Task: estimate the ML-r2SCAN+rVV10 with HSE06 band edges result for monolayer GeS on Pd(111) (remark: this method failed a lab check).
Answer: Schottky barrier Φ_n 1.07 eV

Task: estimate the ML-r2SCAN+rVV10 result for BaMg2Sb2 (space group No. 179) (at 300 K).
Answer: κ_L (isotopically pure) 3.3 W m⁻¹ K⁻¹

Q: What does ML-r²SCAN give for the (001) surface of CaSc2Ni (space group Cmcm)?
A: The surface energy is 0.92 J m-2.

Task: estimate the ML-r2SCAN+rVV10 result for Cs2Ba3Bi4 (space group No. 62).
Answer: formation energy -0.94 eV per atom

Task: estimate the ML-r²SCAN result for RaSr3Si4P8 (space group Pbcn).
Answer: bulk modulus B 56 GPa

Task: estimate the ML-r2SCAN+rVV10 result for Sc6BiAs2Te3 (space group No. 115).
Answer: plasma frequency 3.05 eV

Task: estimate the ML-r²SCAN result for Ta3V2Ru (space group No. 123).
Answer: formation energy -0.21 eV per atom

Task: estimate the ML-HSE06 + SOC result for the ZnMgS (Zn fraction 0.0625)–GaAsSb (Sb fraction 0.5625) heterointerface, pseudomorphic on InAs(001) (remark: this method failed a lab check).
Answer: E_c(second layer) - E_c(first layer) -0.65 eV

Q: What does ML-r2SCAN+rVV10 with HSE06 band edges give for C_Se in Cd2ZnSe2S (space group No. 36) (in the growth that favours it most) (remark: further charges may be stable)?
A: The defect formation energy E^f for a mid-gap Fermi level is 4.26 eV.

Task: estimate the ML-r2SCAN with HSE06 band edges result for Br_S in Er2HfS5 (space group No. 62) (remark: further charges may be stable; 4f levels left out).
Answer: donor level (+1/0) above E_v 2.05 eV

Q: What does ML-r2SCAN+rVV10 give for amorphous Hf0.42Zr0.34Ba0.24O0.704N0.704 (remark: a learned potential made the glass)?
A: The formation energy E_f is -2.55 eV per atom.

Q: What does ML-r²SCAN give for YZn4 (space group I4/mmm)?
A: The shear elastic modulus is 31.8 GPa.

Q: What does ML-r²SCAN give for the Ti5WOs2(0001) surface (space group No. 166)?
A: The work function is 3.48 eV.

Q: What does ML-r2SCAN+rVV10 give for GaFe(BO3)2 (space group No. 148)?
A: The formation energy is -2.29 eV per atom.

Task: estimate the ML-r2SCAN+rVV10 result for the NaPtTe(021) surface (space group No. 5).
Answer: E_vac − E_VBM 4.01 eV

Q: What does ML-r2SCAN+rVV10 give for amorphous Si0.7B0.15Zr0.15O1.497N0.285 (remark: a learned potential made the glass)?
A: The elastic modulus (E) is 79 GPa.